Machine-learning estimates for known or invented materials (not calculations)

Within ML-r2SCANh, Ga₁₄RhSiN₁₆ (Cm) (remark: without LO-TO splitting) is found to have a maximum zone-center phonon frequency (no LO-TO splitting) of 807 cm^-1.
SrBaZnSbAs (Cmc2₁) was studied in ML-r2SCAN+rVV10 (remark: without LO-TO splitting), where its maximum zone-center phonon frequency (no LO-TO splitting) equals 204 cm^-1.
Within ML-DFT (r2SCAN), LaIn(AsO₄)₂ (I4̄) (remark: without LO-TO splitting) is found to have a maximum zone-center phonon frequency (no LO-TO splitting) of 819 cm^-1.
Within ML-DFT (r2SCAN), Bi6O7(SO4)2 (R-3) (remark: without LO-TO splitting) is found to have a maximum zone-center phonon frequency (no LO-TO splitting) of 1135 cm^-1.